Estimates, from a fitted model

# ML-estimated melting point [K]
GeLi2 (P21/c) | 1031
Cu2Sn(SbSe3)2 | 817
K2InI2S7 | 662
Rb2Si3OF12 | 660
InCuBr4 | 595
LaGa2Ru3 (P6/mmm, #191) | 1907
fluorine (F) | 78.0
cesium tellurate (Cs2TeO4) | 1038
MnCdIr | 1505
LiRhSnSe4 (Imma, #74) | 1116
RbBeF3 | 766
Sc3O4 | 2712
RhBr2.7Cl0.3 | 704
Na2FePbSe4 (I-42m) | 916
PrSm | 1238
Sc4Re6O27 | 1288
AsF3 | 299
PSBr3 | 352
LiLa2GaS5 | 1478
Tm26Al9Ru8 (P4/mbm) | 1339
EuH6C4Cl11 | 423
YPd2 | 1781
Te0.87Se0.13 | 677
potassium thiogallate (KGaS2) | 1174